ML estimates for materials that may not exist (not calculations):

compound, symmetry, method, result
orthorhombic Ir₂W(010), No. 62, ML-r²SCAN, E_vac − E_F 5.07 eV
rhombohedral AgGaBe₂Te₄AsS₃, No. 160, ML-r2SCAN+rVV10, enthalpy of formation -0.40 eV atom⁻¹
monoclinic C₆H₈As₄Ge(001), No. 15, ML-r2SCAN+rVV10, ionization potential 4.67 eV
Mg₂SiO₄ (100) (olivine type)–Mo (110) interface, -, ML-r2SCAN+rVV10 with HSE06 band edges, n-type Schottky barrier height 2.77 eV